# Learned estimates of DFT results for real and hypothetical materials

Calculations on amorphous Bi<sub>2</sub>O<sub>3</sub>–TeO<sub>2</sub> (50.4 mol% Bi<sub>2</sub>O<sub>3</sub>, 49.6 mol% TeO<sub>2</sub>) with ML-r2SCAN+rVV10 (remark: a learned potential made the glass) yield a Young's modulus of elasticity of 41.2 GPa.

Calculations on amorphous Ta<sub>2</sub>O<sub>5</sub>–TiO<sub>2</sub>–Nb<sub>2</sub>O<sub>5</sub>–La<sub>2</sub>O<sub>3</sub> (37.5 mol% Ta<sub>2</sub>O<sub>5</sub>, 43.8 mol% TiO<sub>2</sub>, 10.2 mol% Nb<sub>2</sub>O<sub>5</sub>, 8.6 mol% La<sub>2</sub>O<sub>3</sub>) with ML-r2SCAN+rVV10 (remark: a learned potential made the glass) yield a Young's modulus of elasticity of 92 GPa.

Calculations on amorphous W<sub>0.7</sub>B<sub>0.2</sub>Al<sub>0.1</sub>O<sub>1.76</sub>N<sub>0.53</sub> with ML-r2SCAN+rVV10 (remark: a learned potential made the glass) yield a Young's modulus of elasticity of 68 GPa.

With ML-r2SCAN+rVV10, we obtain for amorphous WO<sub>3</sub>–SrO (58 mol% WO<sub>3</sub>, 42 mol% SrO) (remark: a learned potential made the glass) a Young's modulus of elasticity of 40.2 GPa.

Calculations on amorphous La<sub>2</sub>O<sub>3</sub>–TiO<sub>2</sub>–WO<sub>3</sub> (28.2 mol% La<sub>2</sub>O<sub>3</sub>, 47.4 mol% TiO<sub>2</sub>, 24.4 mol% WO<sub>3</sub>) with ML-r2SCAN+rVV10 (remark: a learned potential made the glass) yield a Young's modulus of elasticity of 80 GPa.

Calculations on amorphous GeO<sub>2</sub>-SiO<sub>2</sub> (molar ratio 73:27) with ML-r2SCAN+rVV10 (remark: a learned potential made the glass) yield a Young's modulus of elasticity of 48.7 GPa.

With ML-r2SCAN+rVV10, we obtain for amorphous Zr<sub>0.57</sub>Hf<sub>0.43</sub>O<sub>0.94</sub>N<sub>0.71</sub> (remark: a learned potential made the glass) a Young's modulus of elasticity of 156 GPa.

Calculations on amorphous Si33Al61P6 at 2.741 g/cm³ with ML-r2SCAN+rVV10 (remark: a learned potential made the glass) yield a Young's modulus of elasticity of 128 GPa.

With ML-r2SCAN+rVV10, we obtain for amorphous In<sub>2</sub>O<sub>3</sub>–WO<sub>3</sub>–SiO<sub>2</sub> (25.8 mol% In<sub>2</sub>O<sub>3</sub>, 49.1 mol% WO<sub>3</sub>, 25.2 mol% SiO<sub>2</sub>) (remark: a learned potential made the glass) a Young's modulus of elasticity of 59 GPa.

Calculations on amorphous Se<sub>57</sub>Ga<sub>30</sub>Ge<sub>9</sub>Te<sub>4</sub> with ML-r2SCAN+rVV10 (remark: a learned potential made the glass) yield a Young's modulus of elasticity of 30.9 GPa.

With ML-r2SCAN+rVV10, we obtain for amorphous ZrO<sub>2</sub>-TiO<sub>2</sub> (molar ratio 74:26) (remark: a learned potential made the glass) a Young's modulus of elasticity of 137 GPa.

Calculations on amorphous Al<sub>0.8</sub>B<sub>0.2</sub>O<sub>0.9</sub>N<sub>0.4</sub> with ML-r2SCAN+rVV10 (remark: a learned potential made the glass) yield a Young's modulus of elasticity of 167 GPa.